crystal, symmetry, method, effective g33 along the optimum direction [mV m/N]
hexagonal CdS5Sr2Zr, P6_3cm, ML-r²SCAN, 95
SrMnTeSe3O3, P312, ML-r²SCAN, 63
rhombohedral AsCdGaSe, R3m, ML-r²SCAN+rVV10 and r²SCAN, 15
orthorhombic BaBe2S7Si2, Pmn2_1, ML-r²SCAN, 38
rhombohedral Bi2NiO6Sn, R3, ML-r²SCAN+U and HSE06, 104
tetragonal FeLiS2, I-42d, ML-r²SCAN and HSE06, 28
trigonal CdTe4, P3_121, ML-r²SCAN+rVV10 and r²SCAN, 115
Ti2Mn3Zn3Si4O18, R3, ML-r²SCAN+U and HSE06, 21
triclinic Ga2OTe3Zn, P1, ML-r²SCAN+rVV10 and r²SCAN, 51
V4Co5Sb5, I-4, ML-r²SCAN, 42
rhombohedral Bi3InS6, R3m, ML-r²SCAN+rVV10 and r²SCAN, 109
orthorhombic Al4MgP6Si, I2_12_12_1, ML-r²SCAN+rVV10 and r²SCAN, 4
trigonal CrNiO6Ra, P312, ML-r²SCAN+U and HSE06, 30
triclinic AlBeGaS3Se, P1, ML-r²SCAN+rVV10 and r²SCAN, 22
AgCoRhF6, P312, ML-r²SCAN+U and HSE06, 33
hexagonal Bi21Cu7Np3S40, P-6m2, ML-r²SCAN+rVV10 and r²SCAN, 56
rhombohedral BeCrO12P3Ti, R3c, ML-r²SCAN+U and HSE06, 9
Sr2CuZrO5, Cmc21, ML-r²SCAN, 72
monoclinic CuNb4NiO12, C2, ML-r²SCAN+U and HSE06, 22
tetragonal Sb16Si7SnSr8, I-42d, ML-r²SCAN, 76
monoclinic C6H14ClNO5, P2_1, ML-r²SCAN, 166
KNiP3O9, R3, ML-r²SCAN+U and HSE06, 36
hexagonal Al12BaO19, P6_3mc, ML-r²SCAN, 25
TlH2AsO3, Pna21, ML-r²SCAN, 85
orthorhombic HfLi6Se16Y6Zr, Fdd2, ML-r²SCAN, 28
cubic InLu3N4, P-43m, ML-r²SCAN, 24
rhombohedral Ba4CaO15Ti5, R3, ML-r²SCAN, 65
cubic AsIrSe, P2_13, ML-r²SCAN, 2
Be2GeO4, I-42m, ML-r²SCAN, 13
InB3N4, Cm, ML-r²SCAN, 43
rhombohedral As3CoMoO12Zn, R3c, ML-r²SCAN+U and HSE06, 17
monoclinic CrMn3NiO8, Cm, ML-r²SCAN+U and HSE06, 16